ML estimates for known or invented materials (not simulated directly):

crystal & theory & remark & Young's modulus [GPa] \\
\hline
melt-quenched amorphous SiTeSe (atomic ratio Si:Te:Se = 10:54:36) & ML-r2SCAN+rVV10 & a learned potential made the glass & 16.2 \\
melt-quenched amorphous WSnSeS (atomic ratio W:Sn:Se:S = 44:33:11:12) & ML-r2SCAN+rVV10 & a learned potential made the glass & 74 \\
amorphous Al45Zn35Ga20 oxide & ML-r2SCAN+rVV10 & a learned potential made the glass & 114 \\
melt-quenched amorphous SiCN:H (40 at.% Si, 47 at.% C, 8 at.% N and 5 at.% H, mass density 2.060 g cm⁻³) & ML-r2SCAN+rVV10 & a learned potential made the glass & 144 \\
amorphous Ge26Te35Se39 & ML-r2SCAN+rVV10 & a learned potential made the glass & 17.1 \\
melt-quenched amorphous La₂₁.₁Nb₁₀.₇Al₃.₉O₆₄.₃ & ML-r2SCAN+rVV10 & a learned potential made the glass & 83 \\
melt-quenched amorphous Mg₂₅.₅Zr₁₆.₃O₅₈.₂ & ML-r2SCAN+rVV10 & a learned potential made the glass & 132 \\
melt-quenched amorphous Si₂₅.₈Al₅.₉B₃.₁O₆₅.₂ & ML-r2SCAN+rVV10 & a learned potential made the glass & 67 \\